CdSe (P4/nmm), neutral Se vacancy, Se-rich | ML-DFT (r2SCAN) | E_form: 2.28 eV